{"compound": "CaPdSb", "space_group": "No. 62", "system": "(100) surface", "method": "ML-RPBE", "OOH adsorption energy (RPBE) [eV]": 2.0}
{"compound": "YPd4In", "space_group": "No. 216", "system": "(311) surface", "method": "ML-DFT-r2SCAN", "Ead of H using r²SCAN [eV]": -0.7}
{"compound": "Al2GaIr2Pt4Rh9", "space_group": "No. 38", "system": "(100) surface", "method": "ML-RPBE", "RPBE adsorption energy of O [eV]": 0.7}
{"compound": "La23Th32", "space_group": "No. 1", "system": "(001) surface", "method": "ML-RPBE", "RPBE adsorption energy of N [eV]": -2.4}
{"compound": "Ta16PmGe4C8Se8", "space_group": "No. 194", "system": "(0001) surface", "method": "an ML model of the study of adsorption in HSE06 (starting from r2SCAN's structures)", "ΔE_O* (HSE06) [eV]": 1.9}
{"compound": "Hf3AlB4", "space_group": "No. 47", "system": "(011) surface", "method": "an ML model of the study of adsorption in HSE06 (starting from r2SCAN's structures)", "ΔE_N* (HSE06) [eV]": -2.3}
{"compound": "MgSc3N4", "space_group": "No. 221", "system": "(100) surface", "method": "an ML model of the study of adsorption in HSE06 (starting from r2SCAN's structures)", "ΔE_S* (HSE06) [eV]": -1.0}
{"compound": "NaSi10As4", "space_group": "No. 12", "system": "(100) surface", "method": "an ML model of the study of adsorption in HSE06+D4 (starting from r2SCAN's structures)", "adsorption energy E_ads of NH3 calculated using HSE06 with the D4 dispersion correction [eV]": -1.1}
{"compound": "Ta2Ni3Os", "space_group": "No. 147", "system": "(11-20) surface", "method": "ML-DFT-r2SCAN", "adsorption energy of CO calculated with the r²SCAN functional [eV]": -2.5}
{"compound": "Ba2PdSn6", "space_group": "Amm2", "system": "(113) surface", "method": "ML-RPBE", "CO adsorption energy (RPBE) [eV]": -0.5}
{"compound": "BaCu3O4", "space_group": "No. 65", "system": "(001) surface", "method": "ML-DFT-r2SCAN", "adsorption energy of OH calculated with the r²SCAN functional [eV]": 0.2}
{"compound": "ordered Ta0.8Nb0.2C", "space_group": "No. 87", "system": "(121) surface", "method": "ML-DFT-r2SCAN", "Ead of H using r²SCAN [eV]": 0.0}
{"compound": "SmEuCuS3", "space_group": "No. 62", "system": "(001) surface", "method": "an ML model of the study of adsorption in HSE06 (starting from r2SCAN+rVV10's structures)", "ΔE_S* (HSE06) [eV]": -0.4}
{"compound": "TiV5Mo6", "space_group": "No. 71", "system": "(001) surface", "method": "ML-DFT-r2SCAN", "adsorption energy of NH3 calculated with the r²SCAN functional [eV]": -1.1}
{"compound": "FeCo5Al4", "space_group": "No. 123", "system": "(113) surface", "method": "ML-RPBE", "RPBE adsorption energy of H [eV]": -0.6}
{"compound": "La3Ag6Sn5", "space_group": "No. 71", "system": "(011) surface", "method": "an ML model of the study of adsorption in HSE06+D4 (starting from r2SCAN's structures)", "adsorption energy E_ads of CO calculated using HSE06 with the D4 dispersion correction [eV]": -0.9}
{"compound": "Sc3SnB5", "space_group": "No. 164", "system": "(0001) surface", "method": "ML-RPBE", "RPBE adsorption energy of Cl [eV]": -0.5}
{"compound": "Ta2Se3", "space_group": "P21/m", "system": "(10-1) surface", "method": "ML-RPBE", "RPBE adsorption energy of N [eV]": 0.5}
{"compound": "ordered ZnSb0.5P1.5", "space_group": "No. 44", "system": "(100) surface", "method": "an ML model of the study of adsorption in HSE06+D4 (starting from r2SCAN+rVV10's structures)", "ΔE_S* (HSE06+D4) [eV]": -0.5}
{"compound": "Sc6RhIn2", "space_group": "No. 189", "system": "(0001) surface", "method": "ML-RPBE", "OH adsorption energy (RPBE) [eV]": -2.5}
{"compound": "Sc2MgHf2", "space_group": "No. 164", "system": "(01-11) surface", "method": "ML-RPBE", "CO adsorption energy (RPBE) [eV]": -2.9}
{"compound": "NaPbMnO4", "space_group": "No. 74", "system": "(121) surface", "method": "ML-DFT-r2SCAN", "Ead of S using r²SCAN [eV]": 0.0}
{"compound": "W2PtSi2", "space_group": "No. 71", "system": "(010) surface", "method": "ML-RPBE", "CO adsorption energy (RPBE) [eV]": -1.5}
{"compound": "RbV4Se4S4", "space_group": "No. 8", "system": "(001) surface", "method": "ML-DFT-r2SCAN", "adsorption energy of OH calculated with the r²SCAN functional [eV]": 0.9}
{"compound": "Ni4GaLi3", "space_group": "P6/mmm", "system": "(20-21) surface", "method": "an ML model of the study of adsorption in HSE06+D4 (starting from r2SCAN's structures)", "ΔE_N* (HSE06+D4) [eV]": -1.0}
{"compound": "NiAu", "space_group": "No. 123", "system": "(101) surface", "method": "ML-RPBE", "RPBE adsorption energy of C [eV]": 2.6}
{"compound": "Cu7NiSb8", "space_group": "No. 221", "system": "(110) surface", "method": "ML-DFT-r2SCAN", "Ead of H using r²SCAN [eV]": 0.0}
{"compound": "TiAgPd4", "space_group": "No. 216", "system": "(111) surface", "method": "ML-RPBE", "CO adsorption energy (RPBE) [eV]": -1.2}
{"compound": "Zn2TiMoN4", "space_group": "No. 186", "system": "(0001) surface", "method": "an ML model of the study of adsorption in HSE06 (starting from r2SCAN+rVV10's structures)", "ΔE_S* (HSE06) [eV]": -1.0}
{"compound": "CaSeO3", "space_group": "No. 4", "system": "(001) surface", "method": "an ML model of the study of adsorption in HSE06+D4 (starting from r2SCAN+rVV10's structures)", "ΔE_O* (HSE06+D4) [eV]": 3.1}
{"compound": "Ti2Sc3Si", "space_group": "No. 194", "system": "(10-10) surface", "method": "ML-BEEF-vdW, on RPBE's structures", "adsorption energy ΔE_H calculated with the BEEF-vdW functional [eV]": -1.0}
{"compound": "ScZn", "space_group": "No. 221", "system": "(110) surface", "method": "an ML model of the study of adsorption in HSE06+D4 (starting from r2SCAN's structures)", "ΔE_H* (HSE06+D4) [eV]": -1.1}